Estimated by a model fitted to DFT

zinc-blende GaP, C on the P site paired with a F atom occupying a P site | surrogate HSE06 | energy lowering upon pairing, C_P(-1) + F_P(-2) → C_P–F_P(-3): -0.3 eV
beta-trisilicon tetranitride, complex of a vacant Si site and vanadium at an interstitial site | ML-predicted hybrid DFT (HSE06) | binding energy E$_{b}$ for neutral defects (energy cost of separating the pair): 8.61 eV
4H-SiC (P63mc), nearest-neighbor pair of a N interstitial and Cu replacing a Si atom | surrogate HSE06 | binding energy for Cu_Si(-2) + N_i(0) → Cu_Si–N_i(-2): 1.24 eV
β-Ga2O3 (C2/m), C_O-N_i complex | ML-HSE06 | energy lowering upon pairing, C_O(0) + N_i(-1) → C_O–N_i(-1): 1.28 eV